| Crystal | Space group | Theory | Remark | Spin polarisation of current [%] |
|---|---|---|---|---|
| PrY9Zn5CoAu6 | P4/mmm | ML-r²SCAN | 4f moments left out | 3 |
| Co5Ta4Hf2 | P42/m | ML-r²SCAN | - | 13 |
| Ti3Li3Ir2 | Pmm2 | ML-r²SCAN | - | 1 |
| CaMn<sub>3</sub>Cu<sub>2</sub> | #191 | ML-r²SCAN | - | 29 |
| Cs2U2ScS6 | C2/m | ML-r²SCAN+rVV10 | - | 100 |
| GdHf<sub>12</sub>Si<sub>6</sub> | #166 | ML-r²SCAN | - | -6 |
| UCoAs | #189 | ML-r²SCAN | - | 2 |
| Ni<sub>2</sub>RhCu | #139 | ML-r²SCAN | - | 37 |
| Mn<sub>7</sub>CeP<sub>2</sub> | #123 | ML-r²SCAN | - | -5 |
| CoRh<sub>3</sub>Ga<sub>2</sub> | #123 | ML-r²SCAN | - | 46 |
| LaCuAsF | P4/nmm | ML-r²SCAN+U | - | 17 |
| Re<sub>8</sub>Al<sub>9</sub>Ge<sub>7</sub> | #99 | ML-r²SCAN | - | -19 |
| Cr<sub>2</sub>TiNbO | #123 | ML-r²SCAN | - | -12 |
| Fe<sub>2</sub>Ag<sub>5</sub>Al | #139 | ML-r²SCAN | - | 52 |
| HfY<sub>3</sub>Fe | #221 | ML-r²SCAN | - | 3 |
| ScMn<sub>5</sub>Cu<sub>3</sub>Ag<sub>2</sub>O<sub>16</sub> | #12 | ML-r²SCAN+U | - | 100 |
| In3NiPt2 | P4/mmm | ML-r²SCAN | - | 20 |
| YCo<sub>4</sub>Ag | #187 | ML-r²SCAN | - | 56 |
| NbCu15Al4 | P4/mmm | ML-r²SCAN | - | -2 |
| Ca<sub>3</sub>La<sub>2</sub>Ni<sub>2</sub> | #12 | ML-r²SCAN | - | -1 |
| Hf6RuCl15 | Im-3m | ML-r²SCAN+rVV10 | - | -95 |
| V<sub>3</sub>Te<sub>4</sub>Se<sub>2</sub> | #12 | ML-r²SCAN+rVV10 | - | -23 |
| Mn<sub>3</sub>ScN | #221 | ML-r²SCAN | - | 12 |
| LaEu<sub>11</sub>Ta<sub>6</sub>As<sub>12</sub>P | #38 | ML-r²SCAN+rVV10 | - | -15 |
| Sc4ZrCo5 | P4/mmm | ML-r²SCAN | - | 52 |
| Cr2SnS4 | Fd-3m | ML-r²SCAN+rVV10 | - | 41 |
| Mo<sub>3</sub>Te<sub>4</sub>P<sub>2</sub> | #12 | ML-r²SCAN+rVV10 | - | 3 |
| HfMnRhGa | #119 | ML-r²SCAN | - | 12 |
| TiNb<sub>5</sub>Co<sub>8</sub>W<sub>4</sub> | #160 | ML-r²SCAN | - | 4 |
| ScFe<sub>6</sub>Zn<sub>6</sub> | #71 | ML-r²SCAN | - | 62 |
| Co<sub>2</sub>AlSi | #123 | ML-r²SCAN | - | 58 |
| TiTaMnGa | F-43m | ML-r²SCAN | - | -25 |